Surrogate-model predictions

According to estimated hybrid DFT (HSE06), a P–C defect pair (PTe–CTe) in zinc-blende cadmium telluride (remark: shallow levels aren't counted) has a transition level below conduction band (+1/-1) of 1.11 eV.
According to ML-hybrid DFT (HSE06), an I–Ag defect pair (IO–AgAl) in alpha-aluminum oxide (remark: shallow levels aren't counted) has a transition level below conduction band (-1/-3) of 0.1 eV.
At the estimated hybrid DFT (HSE06) level, a P–Ca defect pair (PLa–CaLa) in A-lanthana (remark: shallow levels aren't counted) shows a transition level below conduction band (-3/-4) of 0.38 eV.
At the surrogate hybrid DFT (HSE06) level, Sn on Ti's site next to interstitial Fe in rutile TiO2 (P42/mnm) (remark: shallow levels aren't counted) shows a transition level below conduction band (+3/+2) of 2.28 eV.
According to ML-hybrid DFT (HSE06), a Cu–Al defect pair (CuGa–AlGa) in cubic gallium arsenide (remark: shallow levels aren't counted) has a transition level below conduction band (0/-1) of 1.19 eV.
According to surrogate hybrid DFT (HSE06), a F–C defect pair (F(i)–C(P)) in zinc-blende gallium phosphide (remark: shallow levels aren't counted) has a transition level below conduction band (0/-2) of 1.13 eV.
According to ML-hybrid DFT (HSE06), an Y–Al defect pair (YSi–AlSi) in beta-silicon nitride (remark: shallow levels aren't counted) has a transition level below conduction band (+1/0) of 5.64 eV.
According to surrogate hybrid DFT (HSE06), Li on Hf's site next to interstitial Cu in monoclinic HfO2 (P21/c) (remark: shallow levels aren't counted) has a transition level below conduction band (-2/-4) of 0.02 eV.
According to ML-estimated hybrid DFT (HSE06), O on C's site next to interstitial Li in C (Fd-3m) (remark: shallow levels aren't counted) has a transition level below conduction band (+1/0) of 3.17 eV.
At the estimated hybrid DFT (HSE06) level, Nb on In's site next to Sr on In's site in bixbyite In2O3 (Ia-3) (remark: shallow levels aren't counted) shows a transition level below conduction band (+2/+1) of 2.54 eV.
At the estimated hybrid DFT (HSE06) level, O on Si's site next to Sc on Si's site in 4H-SiC (P63mc) (remark: shallow levels aren't counted) shows a transition level below conduction band (+1/0) of 2.1 eV.
According to ML-hybrid DFT (HSE06), a Na–vacancy defect pair (Na(i)–V(Si)) in alpha-quartz silica (remark: shallow levels aren't counted) has a transition level below conduction band (0/-1) of 5.05 eV.